Estimated by a model fitted to DFT

Compound  Functional  Remark  Ideal work of separation (W_sep) [J m-2]
cubic Ag(100)/tetragonal HgI2(001) interface  surrogate r²SCAN+rVV10  this method failed a lab check: work of separation  0.49